Y6SbS5 in C2/m, No. 12; ML-r2SCAN+rVV10; solar energy absorption of an opaque layer: 38.8 %
Ca6Ba2O11N2 in Cm, No. 8; ML-r2SCAN shifted to the HSE06 gap; birefringence (λ = 589 nm): 0.089
Al13Ru4 in C2/m, No. 12; ML-DFT (r2SCAN) (remark: probably metallic, and in good metals electrons carry most of the heat); amorphous limit of the lattice thermal conductivity: 1.40 W/m·K
amorphous Si92Ni8 oxynitride with 14% N; ML-r2SCAN with HSE06's shift (remark: a learned potential made the glass; this method failed a lab check); n at 633 nm: 1.571
ordered GeSe0.25S0.75 in Pm, No. 6; ML-r2SCAN+rVV10 and r2SCAN; second-order elastic constant C33: 50 GPa
RuIr16Ti2Sc in I4/mmm, No. 139; ML-DFT (r2SCAN); imaginary part of the interband dielectric function at 2 eV: 39.3
Pm-3m HoRh(110) on a Fm-3m SrF2(111) substrate; ML-r2SCAN+rVV10; interface dipole: 1.60 eV
InCr2Zn8Nb5Ti2 in P4mm, No. 99; ML-DFT (r2SCAN); density of states at the Fermi energy: 0.428 per eV per atom